* AgCu3O2 [R-3m], Sr atom occupying an Ag lattice site (SrAg): ML-r2SCAN with HSE06 band edges (remark: further charges may be stable) transition level below conduction band (+1/0) 0.15 eV
* W7MoSe16 [P-6m2], H interstitial (H_i): ML-DD-RSH-CAM (remark: further charges may be stable) transition level below conduction band (+1/0) 0.34 eV
* BaYCuTe3 [Cmcm], Fe atom occupying a Cu lattice site (FeCu): ML-DFT-HSE06 (remark: further charges may be stable) transition level below conduction band (+1/0) 0.46 eV
* YZn3N3 [P63/mmc], interstitial H: ML-r2SCAN with HSE06 band edges (remark: further charges may be stable) transition level below conduction band (+1/0) 0.00 eV